hexagonal zinc(0001) on a cubic rubidium chloride (100) substrate by ML-r²SCAN+rVV10 (remark: this method failed a lab check) -> work of separation 0.3 J m⁻²
KCaBO3 (space group C2/c) by ML-HSE06 -> estimated E_g 5.6 eV